ML-r²SCAN+U gives BaMnAs2O7 (P21/c) (remark: without LO-TO splitting) a top zone-centre optical mode of 904 cm⁻¹. ML-r2SCAN gives MgCa2O3 (Fm-3m) (remark: without LO-TO splitting) a top zone-centre optical mode of 507 cm⁻¹. ML-r2SCAN predicts that triclinic BaGeB2Se6 (P1) (remark: without LO-TO splitting) has a top zone-centre optical mode of 596 cm⁻¹. ML-r²SCAN+U gives triclinic Ca3V2Si3O12 (P-1) (remark: without LO-TO splitting) a top zone-centre optical mode of 1008 cm⁻¹. ML-r²SCAN+U gives trigonal HgMnTeO6 (P312) (remark: without LO-TO splitting) a top zone-centre optical mode of 688 cm⁻¹. ML-r2SCAN predicts that cubic Mg23C6 (Fm-3m) (remark: without LO-TO splitting) has a top zone-centre optical mode of 587 cm⁻¹. ML-r²SCAN+rVV10 predicts that Na2TlGaTe4 (I-42m) (remark: without LO-TO splitting) has a top zone-centre optical mode of 209 cm⁻¹. ML-PBE0 predicts that orthorhombic AsScO3 (Pnma) (remark: without LO-TO splitting) has a top zone-centre optical mode of 730 cm⁻¹.